Within ML-r2SCAN with HSE06 band edges, the point defect Al_Be in Be2SrO3 in No. 71 (in the growth environment that most promotes this defect) (remark: further charges may be stable) is found to have a ΔH_f (E_F = E_VBM + E_g/2) of 0.1 eV.

Within ML-r2SCAN+rVV10, the (010) surface of RbLi2VPbO5 in P-1 is found to have a surface energy γ of 0.4 J/m2.

amorphous Al0.67Ti0.33OxNy (N/(N+O) = 0.23) was studied in ML-r2SCAN+rVV10 (remark: a learned potential made the glass), where its formation energy equals -2.8 eV/atom.

Within ML-r2SCAN meta-GGA, In3Rh on amorphous ZrO2 (remark: a learned potential made the glass; this method failed a lab check) is found to have an effective metal work function of 4.0 eV.

Within ML-r2SCAN meta-GGA, Nb2As2P2O15 in P21 is found to have an electron effective mass of 4 m_e.

Within ML-r2SCAN+rVV10, Mg2BN2Cl in No. 187 is found to have a shear modulus G of 24 GPa.

Hf4AuC2Bi(0001) in No. 187 was studied in ML-r2SCAN meta-GGA, where its work function φ equals 4.6 eV.

Within ML-r2SCAN meta-GGA, Zr2Mn2GeSi(010) in No. 26 is found to have a surface energy γ of 2.0 J/m2.